{"compound": "Tl4GaAg7Hg7S7I12", "space_group": "Pmma", "method": "ML-r²SCAN shifted to the HSE06 gap+SOC", "birefringence in the long-wavelength limit": 0.081}
{"compound": "Tl2TiSe3", "space_group": "Amm2", "method": "ML-r²SCAN+rVV10 shifted to the HSE06 gap", "birefringence in the long-wavelength limit": 0.155}
{"compound": "SrCdHf2O6", "space_group": "P1", "method": "ML-r²SCAN shifted to the HSE06 gap", "birefringence in the long-wavelength limit": 0.030}
{"compound": "Y12Ge5S28", "space_group": "P1", "method": "ML-r²SCAN shifted to the HSE06 gap", "birefringence in the long-wavelength limit": 0.0175}
{"compound": "TiO2(CO2)", "space_group": "Cmcm", "method": "ML-r²SCAN+rVV10 shifted to the HSE06 gap", "birefringence in the long-wavelength limit": 0.216}
{"compound": "CsRe3O6F10", "space_group": "P-1", "method": "ML-r²SCAN shifted to the HSE06 gap", "birefringence in the long-wavelength limit": 0.084}
{"compound": "Sm2Cu2Ni3S7", "space_group": "Fmmm", "method": "ML-r²SCAN shifted to the HSE06 gap", "birefringence in the long-wavelength limit": 0.211}
{"compound": "KPbBrF2", "space_group": "Cmcm", "method": "ML-r²SCAN shifted to the HSE06 gap+SOC", "birefringence in the long-wavelength limit": 0.075}
{"compound": "CaNa2(CO3)2", "space_group": "P-3", "method": "ML-r²SCAN+rVV10 shifted to the HSE06 gap", "birefringence in the long-wavelength limit": 0.155}
{"compound": "CaAlBO4", "space_group": "P21", "method": "ML-r²SCAN shifted to the HSE06 gap", "birefringence in the long-wavelength limit": 0.0127}
{"compound": "LaLuOS2", "space_group": "P4/nmm", "method": "ML-r²SCAN shifted to the HSE06 gap+SOC", "birefringence in the long-wavelength limit": 0.103}
{"compound": "KSr2NpO5", "space_group": "P4/nnc", "method": "ML-r²SCAN shifted to the HSE06 gap+SOC", "birefringence in the long-wavelength limit": 0.053}
{"compound": "CaPuCl6", "space_group": "C2/m", "method": "ML-r²SCAN+U+rVV10 shifted to the HSE06 gap", "birefringence in the long-wavelength limit": 0.081}
{"compound": "Y4MnOSe6", "space_group": "P63mc", "method": "ML-r²SCAN shifted to the HSE06 gap", "birefringence in the long-wavelength limit": 0.048}
{"compound": "K2VTe2", "space_group": "P212121", "method": "ML-r²SCAN+rVV10 shifted to the HSE06 gap", "birefringence in the long-wavelength limit": 0.132}
{"compound": "Cs2PaOBr5", "space_group": "I4mm", "method": "ML-r²SCAN+rVV10 shifted to the HSE06 gap", "birefringence in the long-wavelength limit": 0.0148}
{"compound": "Sc3TiO6", "space_group": "P-1", "method": "ML-r²SCAN+U shifted to the HSE06 gap", "birefringence in the long-wavelength limit": 0.050}
{"compound": "Ba3PN", "space_group": "Pnma", "method": "ML-r²SCAN shifted to the HSE06 gap", "birefringence in the long-wavelength limit": 0.040}
{"compound": "Cs2CuH4", "space_group": "Pnma", "method": "ML-r²SCAN shifted to the HSE06 gap", "birefringence in the long-wavelength limit": 0.0271}
{"compound": "SrCa2CoSe4", "space_group": "P2/m", "method": "ML-r²SCAN shifted to the HSE06 gap+SOC", "birefringence in the long-wavelength limit": 0.050}
{"compound": "InWN3", "space_group": "P21", "method": "ML-r²SCAN shifted to the HSE06 gap", "birefringence in the long-wavelength limit": 0.188}
{"compound": "SrCuTeO6", "space_group": "P312", "method": "ML-r²SCAN shifted to the HSE06 gap", "birefringence in the long-wavelength limit": 0.39}
{"compound": "Sr3YFeN4", "space_group": "P21/c", "method": "ML-r²SCAN shifted to the HSE06 gap", "birefringence in the long-wavelength limit": 0.184}
{"compound": "Cs2W2O7", "space_group": "R-3", "method": "ML-r²SCAN+rVV10 shifted to the HSE06 gap", "birefringence in the long-wavelength limit": 0.043}